1. amorphous Ti17As12Te34In37: ML-r2SCAN+rVV10 (remark: a learned potential made the glass) per-atom formation energy -0.30 eV per atom
2. Ba2NiTe21W14 (No. 6): ML-r2SCAN+rVV10 predicted energy gap 0.00 eV
3. potassium dithionate (No. 150), O interstitial: ML-DFT-HSE06 (remark: further charges may be stable) (1+/0) level relative to the valence band maximum 1.19 eV
4. CaMn2O2 (No. 141), Mn diffusing interstitially, ion charge: 1, path: the easiest: ML-r2SCAN on a learned potential's paths diffusion energy barrier 0.73 eV
5. Cmce P(010) on R-3c Ga2O3(0001): ML-r2SCAN+rVV10 with HSE06 band edges barrier height for holes going from P to Ga2O3 2.51 eV
6. Mn2CoZn (No. 129): ML-DFT-r2SCAN enthalpy of formation -0.09 eV per atom
7. boron arsenide (No. 216), Na in an interstitial position: an ML model of the study of a defect (r2SCAN, against HSE06's band edges) (remark: further charges may be stable) E_form (mid-gap Fermi level, growth conditions favoring the defect) 4.71 eV
8. magnesium metagermanate (No. 15), O vacancy hopping, path: the easiest: ML-r2SCAN on a learned potential's paths diffusion energy barrier 1.08 eV
9. C26H26N2O3S (No. 1): ML-DFT-HSE06 predicted energy gap 3.86 eV
10. CaLaYMgZn (P222): ML-DFT-r2SCAN (remark: without LO-TO splitting) highest Γ-point phonon frequency 200 cm⁻¹
11. Sc2Ti5F8C3 (Pm): ML-r2SCAN+rVV10 B0 76 GPa
12. GeZnTe (No. 12), (100) face: ML-DFT-r2SCAN E_ads(H) from r2SCAN 0.69 eV
13. ZnHgSe2 (I-42d), temperature: 300: ML-r2SCAN+rVV10 κL (avg., isotopically pure, 300 K, r2SCAN-BTE) 0.83 W m-1 K-1
14. CuHg2RuSO9 (No. 9): ML-r2SCAN+rVV10 B0 87 GPa
15. GaFe2CuHg (No. 2): ML-DFT-r2SCAN modulus of elasticity in shear 31.2 GPa
16. Zr3TiFe8 (No. 160), (01-18) face: ML-DFT-r2SCAN E_ads(H) from r2SCAN -0.98 eV